Rough figures, taken from calculations and perturbed at random.

Estimated segregation energy from the bulk for a-Ni0.50Si0.50/Si interface model 4 with S_Si in plane 2 (site 2, 4 Si in the first shell) (approximate HSE06 + spin-orbit coupling): -1.8 eV.
Q: What is the approximate r2SCAN (Ansatz, on VASP's structure) segregation energy from the bulk for the B dopant occupying Si site 2 in plane 1 of an amorphous Ti0.33Si0.67 contact to Si (1 Ti and 4 Si nearest neighbors, sample 3)? A: -0.69 eV.
Approximate r2SCAN (VASP, relaxed) segregation energy from the bulk for a-Ti0.50Si0.50/Si interface model 14 with Sb_Si in plane 5 (site 1, 4 Si in the first shell): about -0.14 eV.
In the case of a-Ti0.50Si0.50/Si interface model 3 with As_Si in plane 4 (site 1, 4 Si in the first shell), the segregation energy from the bulk from approximate r2SCAN (Ansatz, on VASP's structure) is about -0.08 eV.
